Machine-learning estimates.

With ML-DFT-r2SCAN, we obtain for Si19Zr10.9B4.1O66 glass (remark: a learned potential made the glass) a total dielectric constant (electronic + ionic) of 7.33.